Estimates for ideal, clean interfaces

Crystal, Functional, Remark, Interface separation energy [J/m^2]
Pnnm CuSe2(010) on I4/mmm SrGa4(112), ML-estimated r²SCAN+rVV10, -, 1.11
film of cubic ZnS(110) on cubic Ar(111), ML-estimated r²SCAN+rVV10, -, 0.14
film of orthorhombic FeB(110) on hexagonal Hf(0001), ML-estimated r²SCAN+rVV10, -, 3.98
film of kesterite-type Cu2ZnSnS4(001) on B3 BeTe(100), ML-estimated r²SCAN+rVV10, -, 1.84
film of body-centered cubic K(100) on cubic ErSb(100), ML-estimated r²SCAN+rVV10, -, 0.58
film of rhombohedral PdCoO2(01-15) on matlockite-type BaHCl(001), ML-estimated r²SCAN+rVV10, this method failed a lab check: work of separation, 0.7
film of cubic FeNi3(110) on tetragonal Sr4As2O(101), ML-estimated r²SCAN+rVV10, this method failed a lab check: work of separation, 1.52
film of trigonal AgScSe2(10-10) on trigonal MgBr2(0001), ML-estimated r²SCAN+rVV10, -, 0.18